ML estimates (not calculations)

Formula & Theory & Remark & Mean coordination of the cations \\
\hline
amorphous 88.7Ta$_2$O$_5$-11.3ZrO$_2$ (mol%) & ML-r2SCAN+rVV10 & a learned potential made the glass & 5.68 \\
amorphous 94Ta$_2$O$_5$-6Al$_2$O$_3$ (mol%) & ML-r2SCAN+rVV10 & a learned potential made the glass & 5.52 \\
amorphous 54.7In$_2$O$_3$-16.2Ga$_2$O$_3$-15.4SnO$_2$-13.7GeO$_2$ (mol%) & ML-r2SCAN+rVV10 & a learned potential made the glass & 5.41 \\
amorphous 88.7Al$_2$O$_3$-11.3MgO (mol%) & ML-r2SCAN+rVV10 & a learned potential made the glass & 4.60 \\
melt-quenched amorphous silicon boron oxynitride (B/(Si+B) = 0.22, N/(N+O) = 0.05) & ML-r2SCAN+rVV10 & a learned potential made the glass & 3.75 \\
a-Si$_{0.57}$Al$_{0.43}$O$_{1.107}$N$_{0.452}$ & ML-r2SCAN+rVV10 & a learned potential made the glass & 4.14 \\
amorphous 42.7Y$_2$O$_3$-28.2Al$_2$O$_3$-29.1HfO$_2$ (mol%) & ML-r2SCAN+rVV10 & a learned potential made the glass & 5.76 \\
amorphous 62.6In$_2$O$_3$-26SnO$_2$-11.4HfO$_2$ (mol%) & ML-r2SCAN+rVV10 & a learned potential made the glass & 5.75 \\
amorphous 38.9Ga$_2$O$_3$-61.1SnO$_2$ (mol%) & ML-r2SCAN+rVV10 & a learned potential made the glass & 5.25 \\
amorphous 76.4La$_2$O$_3$-12.3B$_2$O$_3$-11.3ZnO (mol%) & ML-r2SCAN+rVV10 & a learned potential made the glass & 6.07 \\
amorphous 35.4La$_2$O$_3$-46.2TiO$_2$-18.5Ta$_2$O$_5$ (mol%) & ML-r2SCAN+rVV10 & a learned potential made the glass & 6.48 \\
amorphous Hf51Al36Zr13 oxynitride with 45% N & ML-r2SCAN+rVV10 & a learned potential made the glass & 5.32 \\